Estimates for ideal, clean interfaces

ML-predicted r²SCAN+rVV10 gives P6_3/mcm Hf5Si3 (10-10)/Cmcm Gd3NbO7 (100) (remark: this method failed a lab check: work of separation) an ideal work of separation of 2.7 J/m^2.
ML-predicted r²SCAN+rVV10 gives I4/mcm Pt3Ge (101)/Cmcm Hf3AlN (001) an ideal work of separation of 4.5 J/m^2.